Task: estimate the ML-r²SCAN+U, with HSE06's ε∞ result for monoclinic F5NiSr (space group C2/c).
Answer: static ε_r 5.82

Task: estimate the ML-r²SCAN+rVV10 result for amorphous HfO2-TiO2-Nb2O5 (molar ratio 60.3:33.9:5.8) (remark: a learned potential made the glass).
Answer: gravimetric density 7.25 g cm⁻³

Task: estimate the ML-r2SCAN result for rhombohedral Bi2CaO6Pd (space group R3).
Answer: shear modulus 28.1 GPa

Task: estimate the ML-HSE06 result for V(SO4)F3 (space group Pbcn).
Answer: predicted bandgap 3.47 eV